{"compound": "C4H5N3S", "space_group": "P21/c", "system": "Te-for-N substitution, growth conditions giving the lowest defect formation energy", "method": "ML-r2SCAN with HSE06 band edges", "remark": "further charges may be stable", "E_form (EF at midgap) [eV]": 2.7}
{"compound": "Sr4Zr3TiO12", "space_group": "P1", "system": "Sr vacancy, in the growth that favours it most", "method": "ML-r2SCAN with HSE06 band edges", "remark": "further charges may be stable", "E_form (EF at midgap) [eV]": 1.0}
{"compound": "Cd7MgSe8", "space_group": "F-43m", "system": "Cd self-interstitial, growth conditions giving the lowest defect formation energy", "method": "ML-r2SCAN with HSE06 band edges", "remark": "further charges may be stable", "E_form (EF at midgap) [eV]": 0.5}
{"compound": "La4N2Se3", "space_group": "C2/c", "system": "Mg on La's site, in the growth that favours it most", "method": "ML-r2SCAN+rVV10 with HSE06 band edges", "remark": "further charges may be stable", "E_form (EF at midgap) [eV]": 1.7}
{"compound": "Cs14Hf2Pb3S14", "space_group": "P-1", "system": "N-for-S substitution, growth conditions giving the lowest defect formation energy", "method": "ML-r2SCAN with HSE06 band edges", "remark": "further charges may be stable", "E_form (EF at midgap) [eV]": 2.7}
{"compound": "In8Ga4Hg3Te3P12", "space_group": "Cm", "system": "N on Te's site, in the growth that favours it most", "method": "ML-r2SCAN+rVV10 with HSE06 band edges", "remark": "further charges may be stable", "E_form (EF at midgap) [eV]": 2.8}
{"compound": "CaZn2As2", "space_group": "P-3m1", "system": "As vacancy, in the growth that favours it most", "method": "ML-r2SCAN+rVV10 with HSE06 band edges", "remark": "further charges may be stable", "E_form (EF at midgap) [eV]": 2.2}
{"compound": "BaZrO3", "space_group": "R-3c", "system": "V on Zr's site, in the growth that favours it most", "method": "ML-r2SCAN with HSE06 band edges", "remark": "further charges may be stable", "E_form (EF at midgap) [eV]": 0.7}
{"compound": "S4SeZn5", "space_group": "I-4m2", "system": "B interstitial defect, growth conditions giving the lowest defect formation energy", "method": "ML-r2SCAN with HSE06 band edges", "remark": "further charges may be stable", "E_form (EF at midgap) [eV]": 4.2}
{"compound": "HIr2KO4", "space_group": "R-3m", "system": "Li-for-H substitution, growth conditions giving the lowest defect formation energy", "method": "ML-r2SCAN with HSE06 band edges", "remark": "further charges may be stable", "E_form (EF at midgap) [eV]": -0.1}
{"compound": "ZnBe3Se4", "space_group": "P-43m", "system": "O on Se's site", "method": "an ML model of the study of a defect (r2SCAN, against HSE06's band edges, with one trapped carrier's self-interaction removed)", "remark": "further charges may be stable", "E_f(defect) at EF = (EV + EC)/2 for the most favorable chemical potentials [eV]": 2.3}
{"compound": "In2LiPSe2", "space_group": "I-4m2", "system": "F interstitial defect, growth conditions giving the lowest defect formation energy", "method": "ML-r2SCAN+rVV10 with HSE06 band edges", "remark": "further charges may be stable", "E_form (EF at midgap) [eV]": 1.5}
{"compound": "niobium pentoxide", "space_group": "C2/c", "system": "Mo-for-Nb substitution, growth conditions giving the lowest defect formation energy", "method": "ML-r2SCAN with HSE06 band edges", "remark": "further charges may be stable", "E_form (EF at midgap) [eV]": -1.2}
{"compound": "Bi2CaO4", "space_group": "C2/c", "system": "Pb-for-Bi substitution, growth conditions giving the lowest defect formation energy", "method": "ML-r2SCAN with HSE06 band edges", "remark": "further charges may be stable", "E_form (EF at midgap) [eV]": 0.3}
{"compound": "GeP2Se4", "space_group": "R-3m", "system": "C-for-P substitution", "method": "an ML model of the study of a defect (r2SCAN+rVV10, against HSE06's band edges)", "remark": "further charges may be stable", "E_f(defect) at EF = (EV + EC)/2 for the most favorable chemical potentials [eV]": 1.5}
{"compound": "indium monoselenide", "space_group": "P63/mmc", "system": "P-for-Se substitution, growth conditions giving the lowest defect formation energy", "method": "ML-r2SCAN+rVV10 with HSE06 band edges", "remark": "further charges may be stable", "E_form (EF at midgap) [eV]": 1.0}
{"compound": "Cu3OPSe3", "space_group": "Cm", "system": "As-for-P substitution", "method": "an ML model of the study of a defect (r2SCAN, against HSE06's band edges)", "remark": "further charges may be stable", "E_f(defect) at EF = (EV + EC)/2 for the most favorable chemical potentials [eV]": 0.8}
{"compound": "Pd3S6Si2", "space_group": "R-3m", "system": "S antisite on the Pd site, growth conditions giving the lowest defect formation energy", "method": "ML-r2SCAN+rVV10 with HSE06 band edges", "remark": "further charges may be stable", "E_form (EF at midgap) [eV]": 1.7}
{"compound": "Al5Bi3O12", "space_group": "Ia-3d", "system": "H interstitial defect, growth conditions giving the lowest defect formation energy", "method": "ML-r2SCAN with HSE06 band edges", "remark": "further charges may be stable", "E_form (EF at midgap) [eV]": 1.3}
{"compound": "Bi2GeO5", "space_group": "Cmc21", "system": "Lu-for-Bi substitution, growth conditions giving the lowest defect formation energy", "method": "ML-r2SCAN with HSE06 band edges", "remark": "further charges may be stable", "E_form (EF at midgap) [eV]": 0.7}
{"compound": "BPS3", "space_group": "R-3", "system": "P self-interstitial, growth conditions giving the lowest defect formation energy", "method": "ML-r2SCAN+rVV10 with HSE06 band edges", "remark": "further charges may be stable", "E_form (EF at midgap) [eV]": 2.3}
{"compound": "MnP4", "space_group": "Cc", "system": "Co on P's site, in the growth that favours it most", "method": "ML-r2SCAN with HSE06 band edges", "remark": "further charges may be stable", "E_form (EF at midgap) [eV]": 2.5}
{"compound": "Ag2CdS2Se2Sn", "space_group": "C2", "system": "P-for-S substitution", "method": "an ML model of the study of a defect (r2SCAN+rVV10, against HSE06's band edges)", "remark": "further charges may be stable", "E_f(defect) at EF = (EV + EC)/2 for the most favorable chemical potentials [eV]": 1.5}
{"compound": "indium sulfide", "space_group": "R-3c", "system": "Ru-for-In substitution, growth conditions giving the lowest defect formation energy", "method": "ML-r2SCAN with HSE06 band edges", "remark": "further charges may be stable", "E_form (EF at midgap) [eV]": 0.8}
{"compound": "Al2MgN4Sn", "space_group": "Pc", "system": "C-for-N substitution", "method": "an ML model of the study of a defect (r2SCAN+rVV10, against HSE06's band edges)", "remark": "further charges may be stable", "E_f(defect) at EF = (EV + EC)/2 for the most favorable chemical potentials [eV]": 4.1}
{"compound": "Mg2Sn3O8", "space_group": "P63mc", "system": "interstitial Ag", "method": "an ML model of the study of a defect (r2SCAN, against HSE06's band edges)", "remark": "further charges may be stable", "E_f(defect) at EF = (EV + EC)/2 for the most favorable chemical potentials [eV]": 1.3}
{"compound": "Ag4CdGe2S7", "space_group": "Cc", "system": "Mo-for-Cd substitution, growth conditions giving the lowest defect formation energy", "method": "ML-r2SCAN with HSE06 band edges", "remark": "further charges may be stable", "E_form (EF at midgap) [eV]": 1.4}
{"compound": "perovskite calcium hafnium sulfide", "system": "Cl-for-S substitution, growth conditions giving the lowest defect formation energy", "method": "ML-r2SCAN with HSE06 band edges", "remark": "further charges may be stable", "E_form (EF at midgap) [eV]": -0.2}
{"compound": "AgGe2Mg3O18Si5", "space_group": "Cc", "system": "missing O atom, growth conditions giving the lowest defect formation energy", "method": "ML-r2SCAN with HSE06 band edges", "remark": "further charges may be stable", "E_form (EF at midgap) [eV]": 1.5}
{"compound": "CdSe5Zn4", "space_group": "R3m", "system": "Zn self-interstitial, growth conditions giving the lowest defect formation energy", "method": "ML-r2SCAN with HSE06 band edges", "remark": "further charges may be stable", "E_form (EF at midgap) [eV]": 1.4}
{"compound": "sodium perrhenate", "space_group": "P21/c", "system": "missing Re atom, growth conditions giving the lowest defect formation energy", "method": "ML-r2SCAN with HSE06 band edges", "remark": "further charges may be stable", "E_form (EF at midgap) [eV]": 4.8}
{"compound": "TiAl2Bi3At3O8", "space_group": "P-1", "system": "At vacancy", "method": "an ML model of the study of a defect (r2SCAN+rVV10, against HSE06's band edges)", "remark": "further charges may be stable", "E_f(defect) at EF = (EV + EC)/2 for the most favorable chemical potentials [eV]": 0.7}